Properties predicted by machine learning:

1. Y₀.₅Bi₀.₅Sc₀.₅In₀.₅O₃–La₀.₅Bi₀.₅AlO₃ heterointerface, strained to BaTiO₃ (001): an ML model of a dielectric-dependent hybrid + SOC (remark: this method failed a lab check) ΔEc (second layer relative to the first layer) -0.74 eV
2. β-Al₁.₅Ga₀.₅O₃–β-Al₀.₅In₀.₂₅Ga₁.₂₅O₃ heterointerface, strained to β-AlGaO₃ (010): an ML model of a dielectric-dependent hybrid + SOC (remark: this method failed a lab check) ΔEc (second layer relative to the first layer) -1.37 eV